Estimates from a network trained on simulations for known or invented materials (not calculations)

Crystal, Space group, Case, Functional, Frequency below which heat is carried (50%) [cm-1]
Er2Te4O11, C2/c, evaluated at temperature T = 300 K, ML-r2SCAN, 41.4
La2SiO4(CN2), P2_1/c, evaluated at temperature T = 300 K, ML-r2SCAN, 52.4
InUS3, Cmcm, evaluated at temperature T = 300 K, ML-r2SCAN, 51.5
Rb2Ca2Al2HgF14, I2_13, evaluated at temperature T = 300 K, ML-r2SCAN, 36.5
Ba4FeOsO8, P213, at 300 K, ML-r2SCAN+U, 40.0
Co2Ru3O8, Pmn2_1, evaluated at temperature T = 300 K, ML-r2SCAN+U, 68.7
CaLaPS, R3m, at 300 K, ML-r2SCAN+rVV10, 69.0
CsLi2GeIO7, P-1, evaluated at temperature T = 300 K, ML-r2SCAN, 55.8
SnGeSe4F24, P2/m, evaluated at temperature T = 300 K, ML-r2SCAN+rVV10, 34.0
InIrS3, C2/m, evaluated at temperature T = 300 K, ML-r2SCAN, 46.8
Cs2NaGaCl6, Fm-3m, at 300 K, ML-r2SCAN+U+rVV10, 32.6
In7GaSb8, F-43m, at 300 K, ML-r2SCAN+rVV10, 28.2
Ca45GaSb21As10, P4/mmm, at 300 K, ML-r2SCAN, 35.1
NiGdO3, P3, evaluated at temperature T = 300 K, ML-r2SCAN+U, 55.3
Li9NO3, Pm-3m, evaluated at temperature T = 300 K, ML-r2SCAN, 128
CeYCr3Mo3S16, P3m1, at 300 K, ML-r2SCAN+rVV10, 54.8
Ag2ZnSnSeS3, P1, evaluated at temperature T = 300 K, ML-r2SCAN, 29.1
Y3VO7, Amm2, evaluated at temperature T = 300 K, ML-r2SCAN, 66.2
pyrochlore ytterbium titanate, -, evaluated at temperature T = 300 K, ML-r2SCAN, 59.0
PaS2Cl2, C2/m, at 300 K, ML-r2SCAN+rVV10, 34.3
Na5Li5Re2O12, P2_1/c, evaluated at temperature T = 300 K, ML-r2SCAN, 50.0
SrMg2CrN4, Pmn2_1, evaluated at temperature T = 300 K, ML-r2SCAN, 57.5
RbCaHgSeO4, P1, evaluated at temperature T = 300 K, ML-r2SCAN, 31.7
Mg2Mo3O8, C2/m, evaluated at temperature T = 300 K, ML-r2SCAN+U, 75.6